Surrogate-model predictions

Ir(100) (Fm-3m)/AlGaAs2(100) (P-4m2) [zincblende (110)] interface by ML-predicted r²SCAN+rVV10 (remark: this method failed a lab check: work of separation) => ideal work of separation (W_sep) 3.69 J m-2
Re(0001)/Sr-terminated SrVO3(001) (cubic perovskite structure) by ML-predicted r²SCAN+rVV10 (remark: this method has passed no lab check, and failed one on pairs that react) => separation work 1.18 J m-2